Al [Fm-3m], (111) surface / ML-RPBE / Ead of N using RPBE -0.95 eV
monoclinic Mg3P2O8(011) on an orthorhombic OsAs2(010) substrate / ML-r2SCAN+rVV10 with HSE06 band edges / barrier height for holes going from Mg3P2O8 to OsAs2 -3.14 eV
Rb2LiAcAlH9 [P-1] / ML-r2SCAN / formation energy -0.39 eV per atom
GaN(000-1)/Ir2Si interface / ML-r2SCAN with HSE06 band edges (remark: this method failed a lab check) / n-SBH 0.61 eV
Bi3TiSbO9 [P21] / ML-HSE06 / estimated band-gap energy 3.97 eV
VGa4FeS7O [P21/c], at 300 K / ML-r2SCAN+U / kL (no isotope scattering) 5.1 W/(m K)
Mg4S6Sn [Cc, No. 9], temperature: 300 / ML-r2SCAN+rVV10 / average LTC at 300 K excluding isotope scattering, from r2SCAN Boltzmann transport calculations 2.43 W/(m K)
O-terminated diamond(001)/Zr3Cu4Si2 interface / ML-r2SCAN with HSE06 band edges (remark: this method failed a lab check) / n-SBH 3.20 eV